Estimates, from a fitted model

Columns: ML-estimated direct gap [eV]; ML-estimated volume per atom [Å³ per atom]
Sr2Os2O7 = 0.39, 12.9
Na3.12P0.95As0.05O4 = 6.20, 12.4
NaFe2O4 = 1.46, 11.6
Mn0.25Ni0.75F2 = 5.47, 11.5
KCu2PS4 = 3.09, 21
Al1.44Fe0.56O3 = 3.21, 9.4
Cd3Te2I2 = 2.41, 35
Si0.97Tl0.03C = 3.38, 10.6
Cs2NaBi(IBr2)2 = 3.03, 40
Cs2AgBiBr2.56I3.44 = 2.20, 40